HoNi2B2O has an ML-estimated elastic stiffness c_33 of 378 GPa.